Estimates for ideal, clean interfaces

Crystal & Functional & Remark & Result \\
\hline
Fm$\bar{3}$m ZrB$_{12}$(111) with a Fd$\bar{3}$m Pd$_{13}$Te$_{3}$(111) overlayer & ML-r2SCAN+rVV10 & - & ideal work of separation (W$_{sep}$) 3.53 J m⁻² \\
Pm$\bar{3}$m TiTc(100) with an Im$\bar{3}$m Ta(110) overlayer & ML-r2SCAN+rVV10 & - & ideal work of separation (W$_{sep}$) 5.39 J m⁻² \\
P63/m Ti3Se4(10-10) on P63/mmc Lu(10-11) & ML-r2SCAN+rVV10 & - & ideal work of separation (W$_{sep}$) 2.23 J m⁻² \\
I4/mmm Ba$_{2}$ZnN$_{2}$(101) with a Pm$\bar{3}$m TmAu(100) overlayer & ML-r2SCAN+rVV10 & this method failed a lab check: work of separation & ideal work of separation (W$_{sep}$) 1.3 J m⁻² \\
I4/mmm MoSi$_{2}$(001) with a Pm$\bar{3}$m TmTl(111) overlayer & ML-r2SCAN+rVV10 & - & ideal work of separation (W$_{sep}$) 2.61 J m⁻² \\
YB-terminated YB$_{2}$(11$\bar{2}$1)/Ca(001) interface & ML-r2SCAN+rVV10 & this method has passed no lab check, and failed one on pairs that react & separation work 1.77 J m⁻² \\
Fd$\bar{3}$m C(111) with a P6$_{3}$/mmc Os(0001) overlayer & ML-r2SCAN+rVV10 & this method failed a lab check: work of separation & ideal work of separation (W$_{sep}$) 5.57 J m⁻² \\
Hf-terminated HfB$_{2}$(0001)/Ni(111) interface & ML-r2SCAN+rVV10 & this method has passed no lab check, and failed one on pairs that react & separation work 5.38 J m⁻² \\